Estimated by a model fitted to DFT

Calculations on monoclinic SrAl4O7(100) covered by cubic Rh(111) with estimated r2SCAN+rVV10 (remark: this method failed a lab check: work of separation) yield a work of separation of 1.01 J/m².
With estimated r2SCAN+rVV10, we obtain for Pm-3m MgAg(100) on P42/ncm AuBr(001) (remark: this method failed a lab check: work of separation) a work of separation of 1.21 J/m².
Calculations on hexagonal ThNi2(10-10) covered by hexagonal Ta2GaC(0001) with estimated r2SCAN+rVV10 yield a work of separation of 5.22 J/m².
Calculations on Fm-3m TiN(100) on P2/c MgWO4(010) with estimated r2SCAN+rVV10 (remark: this method failed a lab check: work of separation) yield a work of separation of 0.82 J/m².